Calculated results with some random noise added

## bixbyite In2O3, Si occupying one In site directly beside O at an interstitial site
approximate HSE06 results
charge-conserving binding energy for Si_In(+1) + O_i(+1) → Si_In–O_i(+2): 0.65 eV

## zinc-blende SiGe (F-43m), F atom at an interstitial site beside a P_Ge substitution, an ordered alloy
approximate HSE06 results
remark: F_i can rearrange into a lower defect
complex binding energy for total charge 0: 0.61 eV

## fluorite CaF2, F_i defect and an extra H atom between lattice sites side by side
approximate HSE06 results
binding energy for all-neutral constituents: 6.28 eV

## zinc-blende GaP (F-43m), S at a site normally held by P and Cd at a site normally held by Ga on neighbouring sites
approximate HSE06 results
binding energy (positive if they attract) (Cd_Ga(-1) + S_P(+1) → Cd_Ga–S_P(0)): 0.8 eV

## HfZrO4 (Pc), nearest-neighbor pair of W on the Hf site and Mg replacing a Hf atom, an ordered alloy
approximate HSE06 results
binding energy of the pair in charge state +1: 0.65 eV

## In0.5Ga0.5As, with In and Ga in alternate (001) planes (the real alloy is mostly random), complex of a S atom occupying an As site and Sn in place of one In atom
approximate HSE06 results
binding energy (Fermi level at the conduction band's bottom): -0.1 eV

## rutile GeO2, nearest-neighbor pair of Sb substituting for Ge and As substituting for Ge
approximate HSE06 results
binding energy evaluated at the conduction band's bottom: 0.39 eV

## α-Al2O3, single C atom replacing O and Ge occupying one Al site on neighbouring sites
approximate HSE06 results
remark: C_O–Ge_Al(-3) has rearranged away from the named sites
binding energy of the pair in charge state -3: 0.37 eV

## wurtzite GaN, In substituting for Ga as a nearest neighbour of a single As atom replacing N
approximate HSE06 results
equilibrium binding energy at mid-gap: -0.47 eV

## 4H-SiC, nearest-neighbor pair of a V_Si vacancy and a vacancy on the silicon site
approximate HSE06 results
remark: v_Si–v_Si(-1) can rearrange into a lower defect; the host may rearrange around v_Si–v_Si(-1); v_Si can rearrange into a lower defect
charge-conserving binding energy for v_Si(-1) + v_Si(0) → v_Si–v_Si(-1): 0.61 eV

## c-Si, Si monovacancy directly beside S substituting for Si
approximate HSE06 results
reaction energy gain for S_Si(0) + v_Si(-1) → S_Si–v_Si(-1): 2.39 eV

## wurtzite ZnO (P63mc), complex of the Cu-on-Zn substitution and N substituting for O at nearest-neighbour separation
approximate HSE06 results
binding energy (positive if they attract) (Cu_Zn(0) + N_O(0) → Cu_Zn–N_O(0)): 0.03 eV

## wurtzite BeO, F substituting for O next to Li in place of one Be atom
approximate HSE06 results
binding energy associated with F_O(+1) + Li_Be(0) → F_O–Li_Be(+1): 0.82 eV

## monoclinic HfO2, 1NN complex of Sr at a site normally held by Hf with Ca substituting for Hf
approximate HSE06 results
remark: the host may rearrange around Ca_Hf–Sr_Hf(0); the host may rearrange around Ca_Hf(0); the host may rearrange around Sr_Hf(0)
neutral binding energy: 0.29 eV

## zinc-blende ZnS, one Cl atom in place of a host S atom directly beside the Al-on-Zn substitution
approximate HSE06 results
remark: the host may rearrange around Al_Zn–Cl_S(0)
neutral-state association energy: 0.01 eV

## monoclinic ZrO2, Al on the Zr site next to Si substituting for Zr
approximate HSE06 results
E_B (neutral): 1.09 eV

## β-Ga2O3, complex of a vacancy on the O sublattice and In substituting for Ga at nearest-neighbour separation
approximate HSE06 results
charge-conserving binding energy for In_Ga(0) + v_O(+2) → In_Ga–v_O(+2): 0.14 eV

## alpha-quartz SiO2 (P3221), nearest-neighbour pair of a vacancy on the Si sublattice and Ge substituting for Si
approximate HSE06 results
remark: Ge_Si–v_Si(-2) can rearrange into a lower defect; Ge_Si–v_Si(-2) may not be converged; Ge_Si–v_Si can rearrange into a lower defect; the host may rearrange around v_Si(-2)
complex binding energy for total charge -2: 0.5 eV

## zinc-blende GaAs, nearest-neighbor pair of a V_As vacancy and N at an As site
approximate HSE06 results
remark: N_As–v_As can rearrange into a lower defect; v_As can rearrange into a lower defect
neutral-state association energy: 0.15 eV

## zinc-blende ZnTe, first-neighbour pair formed by a vacancy on the Zn sublattice and the Zn vacancy
approximate HSE06 results
remark: v_Zn–v_Zn can rearrange into a lower defect
pair binding energy (v_Zn(-2) + v_Zn(-1) → v_Zn–v_Zn(-3)): 0.02 eV

## hafnon, HfSiO4, nearest-neighbor pair of interstitial H and F replacing an O atom
approximate HSE06 results
binding energy (positive if they attract) (between neutral defects): 4.18 eV

## diamond (C), nearest-neighbour pair of N occupying one C site and one P atom in place of a host C atom
approximate HSE06 results
binding energy with pair and constituents neutral: 2.39 eV

## wurtzite AlN, Li occupying one Al site and B occupying one Al site side by side
approximate HSE06 results
stabilization energy of the pair in B_Al(0) + Li_Al(0) → B_Al–Li_Al(0): 0.57 eV

## MgO (Fm-3m), N occupying one O site immediately neighbouring Sc occupying one Mg site
approximate HSE06 results
charge-conserving binding energy for N_O(0) + Sc_Mg(+1) → N_O–Sc_Mg(+1): 0.23 eV